Estimates, from a fitted model

Each compound, then its ML-estimated in-plane lattice constant [ångströms]
Gd2FeSbO7 (Fd-3m, No. 227): 9.98
NVF6 (R-3): 7.00
CeDy3B (P4mm): 4.491
Nd2SnGe2 (P4/mbm, No. 127): 7.68
CaSi4SeO10 (P4/ncc, No. 130): 9.06
Mg0.006Mn1.6FeCo0.294O4 (Fd-3m, No. 227): 8.57
Tb3CePb2O8 (Pn-3m, No. 224): 7.92
K0.8Na0.2Sb (P-43n): 9.31